Calculated results with some random noise added

Compound  Symmetry  System  Theory  Result
4H-silicon carbide  -  complex formed by an arsenic atom occupying a silicon lattice site and a vacant carbon site  approximate HSE06 hybrid DFT  E(3+/2+) - E_VBM 0.7 eV
anatase (titanium dioxide)  -  complex formed by a fluorine atom occupying an oxygen lattice site and a magnesium atom occupying a titanium lattice site  approximate HSE06 hybrid DFT  pairing energy (neutral pair from neutral constituents, energy released on pairing) 2.98 eV
La2O3  P-3m1  N migration by the interstitial mechanism, hexagonal, charge -3  approximate HSE06 hybrid DFT  barrier to migration along the (0 0 1) plane 0.63 eV
bixbyite In2O3  Ia-3  Mg on In's site next to a vacancy of O  approximate HSE06 hybrid DFT  E(2+/+) - E_VBM 0.38 eV